Y6SnGe2S3 (C2/m, #12) | ML-r2SCAN+rVV10 | reflectivity at 550 nm: 36.0 %
Sr2ScNi4Zn3 (P-4m2, #115) | ML-r2SCAN | reflectivity at 550 nm: 56.3 %
Ba4Th2FeCo2Pd7 (P4/mbm, #127) | ML-r2SCAN | reflectivity at 550 nm: 47.8 %
Ba2ScAl4Si3 (P-42m) | ML-r2SCAN | reflectivity at 550 nm: 50.2 %
V6In2Al (P-62m, #189) | ML-r2SCAN | reflectivity at 550 nm: 52.5 %
Rh3CuGa2 (P-3m1, #164) | ML-r2SCAN | reflectivity at 550 nm: 52.1 %
SrAlAg11 (C2/m, #12) | ML-r2SCAN | reflectivity at 550 nm: 80.7 %
Ir2Zn11 (I-43m, #217) | ML-r2SCAN | reflectivity at 550 nm: 53.5 %